We used a machine-learned model to estimate what the named method would give for every value below; these are not calculations or measurements. Some random noise has been added.

ML-estimated hybrid DFT (HSE06) | S on O's site next to Sb on O's site in rutile SnO2 (P42/mnm) | pair binding energy for neutral pair from neutral constituents (isolated defects minus complex) | -0.08 eV
When an interface between VGe2 and Si(001) containing an interstitial titanium atom (remark: an idealized interface) is treated with ML-estimated DFT (r2SCAN), the interfacial dopant segregation energy is -1.0 eV.
Within ML-estimated hybrid DFT (HSE06), the pair binding energy for neutral defects (energy cost of separating the pair) for the vacancy-Ni pair (V_O–Ni_Hf) in monoclinic hafnium oxide comes to 5.2 eV.
Turning to interstitial Nb next to interstitial Pt in diamond-cubic Ge (Fd-3m), the ML-estimated hybrid DFT (HSE06) binding energy (positive if they attract) (between neutral defects) amounts to 1.0 eV.
At the ML-estimated hybrid DFT (HSE06) level, the pair binding energy (neutral defects, > 0 is attractive) for the vanadium interstitial adjacent to substitutional beryllium in diamond cubic silicon is about 2.5 eV.
Modelling a pair made of Hf at an interstitial site and an Ag-on-Ga substitution in ZnGaInO4 (P2/m, No. 10, alloy with ordered site occupancy) with ML-estimated hybrid DFT (HSE06), one finds that the pair binding energy (neutral pair from neutral constituents, energy released on pairing) is 4.5 eV.
Evaluating the interfacial work of separation (both surfaces relaxed, impurity retained by the one that binds it more strongly) for a layer of Sn(100) on a substrate of SiC(11-20) (4H type) with 8.4 atoms of fluorine per square nanometre sandwiched between them (remark: this method failed its lab check) with ML-estimated r2SCAN+rVV10 gives 1.6 J/m².
For the work of separation of Ir(111)/B-terminated aluminium diboride-structured VB2(0001) with chlorine impurities at 1.9e14 cm⁻² between film and substrate (remark: this method has passed no lab check, and failed one on pairs that react), ML-estimated r2SCAN+rVV10 yields 1.95 J/m².
For the pairing energy (positive if bound) for neutral pair from neutral constituents for the Fe(Cd)-Cr(i) complex in zinc-blende cadmium(II) telluride (#216), the ML-estimated hybrid DFT (HSE06) value is 2.66 eV.
In the case of interstitial Co next to interstitial Mo in diamond-cubic Ge (Fd-3m), the E_bind for neutral defects (isolated defects minus complex) from ML-estimated hybrid DFT (HSE06) is about 0.9 eV.
ML-estimated r2SCAN+rVV10 predicts the film-substrate work of separation (including relaxation, with the impurity remaining on the surface where it is more stable) for the interface between Ti(0001) and WC-terminated ζ-Fe2N-structured W2C(110) containing a sheet density of 5.0e14 carbon atoms per cm² (remark: this method has passed no lab check, and failed one on pairs that react) to be 5.33 J/m².
Applied to substitutional S complexed with substitutional Ru (S_Ge–Ru_Ge) in α-Ge, ML-estimated hybrid DFT (HSE06) gives the complex binding energy for neutral defects (isolated defects minus complex) as 1.6 eV.
What does ML-estimated r2SCAN+rVV10 give for the relaxed work of separation (cost per unit area of detaching the film, with the impurity on the more favourable face) of the Ag(111)/B-terminated aluminium diboride-structured TiB2(0001) boundary decorated with carbon at a dose of 1.8e14 cm^-2 (remark: this method has passed no lab check, and failed one on pairs that react)? 2.4 J/m².
The ML-estimated DFT (r2SCAN) functional places the work of adhesion (energy per area to part the interface into relaxed surfaces, leaving the impurity where the energy is lower) for the Cu(111)/shcherbinaite-structured V2O5(001) stack with 0.79 ML of silicon between the layers (remark: not checked against measurements) at about 0.92 J/m².
In this work, the binding energy (positive if they attract) (between neutral defects) for an Ag(La)-Na(i) pair in rhombohedral LAO at the ML-estimated hybrid DFT (HSE06) level is about 6.31 eV.
The entry for the Fe_i defect in the interfacial region of WGe2/Ge(111) (remark: an idealized interface) records the ML-estimated DFT (r2SCAN) segregation energy per atom (most stable interface position minus a position inside the semiconductor) as -2.2 eV.
